{"compound": "LuCo on a-HfSiO4, with 7 O/nm² at the interface", "method": "ML-DFT-r2SCAN", "remark": "a learned potential made the glass", "ideal work of separation with unrelaxed surfaces [J/m^2]": 2.43}
{"compound": "TlRu on a-HfO2", "method": "ML-DFT-r2SCAN", "remark": "a learned potential made the glass", "ideal work of separation with unrelaxed surfaces [J/m^2]": 0.32}
{"compound": "Tc3Au on a-SiO2", "method": "ML-DFT-r2SCAN", "remark": "a learned potential made the glass", "ideal work of separation with unrelaxed surfaces [J/m^2]": 0.43}
{"compound": "crystalline IrOs on a-ZrO2", "method": "ML-DFT-r2SCAN", "remark": "a learned potential made the glass", "ideal work of separation with unrelaxed surfaces [J/m^2]": 1.73}
{"compound": "Ag3Cu on a-Al2O3", "method": "ML-DFT-r2SCAN", "remark": "a learned potential made the glass", "ideal work of separation with unrelaxed surfaces [J/m^2]": 0.64}
{"compound": "crystalline W3Nb on a-ZrO2", "method": "ML-DFT-r2SCAN", "remark": "a learned potential made the glass", "ideal work of separation with unrelaxed surfaces [J/m^2]": 3.30}
{"compound": "Pt3Ag on a-ZrO2", "method": "ML-DFT-r2SCAN", "remark": "a learned potential made the glass", "ideal work of separation with unrelaxed surfaces [J/m^2]": 1.21}
{"compound": "Ni3Hf on a-Al2O3", "method": "ML-DFT-r2SCAN", "remark": "a learned potential made the glass", "ideal work of separation with unrelaxed surfaces [J/m^2]": 2.12}
{"compound": "crystalline Zr on amorphous HfSiO4 with 7 O/nm² between them", "method": "ML-DFT-r2SCAN", "remark": "a learned potential made the glass", "ideal work of separation with unrelaxed surfaces [J/m^2]": 1.93}
{"compound": "Sb3Co on a-ZrO2", "method": "ML-DFT-r2SCAN", "remark": "a learned potential made the glass", "ideal work of separation with unrelaxed surfaces [J/m^2]": 0.23}
{"compound": "Fe3Ni on a-SiO2", "method": "ML-DFT-r2SCAN", "remark": "a learned potential made the glass", "ideal work of separation with unrelaxed surfaces [J/m^2]": 1.25}
{"compound": "Be3Ir on a-Al2O3, with 2 O/nm² at the interface", "method": "ML-DFT-r2SCAN", "remark": "a learned potential made the glass", "ideal work of separation with unrelaxed surfaces [J/m^2]": 3.31}